| Crystal | Space group | Method | Result |
|---|---|---|---|
| monoclinic C6H4N4S3 | P21/c | ML-r2SCAN, quasi-harmonic to first order | mean linear thermal expansion coefficient at room temperature from r2SCAN 23.4 10⁻⁶/K |
| triclinic Bi3Sc6Mg2YAs2 | P1 | ML-DFT-r2SCAN | direction-averaged coefficient of linear thermal expansion (CLTE) at room temperature 13.4 10⁻⁶/K |